Estimates, from a fitted model

# ML-estimated band gap [eV]
ZrP5: 0.41
Sr2Ni0.57Zn0.43TeO6: 3.8
Eu3Ge(FeS4)2: 1.1
Li2HfWO6 (R3, rhombohedral): 4.0
Cu2GePbS4: 1.8
Sr3NaTa0.05Nb0.95O6: 4.0
BaZr0.63Fe0.37O3: 2.2
Sb0.08Bi1.92Te2Se: 0.26